Gd(SeH)2Cl in P21/m by ML-r²SCAN → energy offset of the second conduction band from the first 0.14 eV
MnAlY2Se6 in R3 by ML-r²SCAN (remark: probably metallic, and in good metals electrons carry most of the heat) → lower limit of lattice thermal conductivity 0.528 W m-1 K-1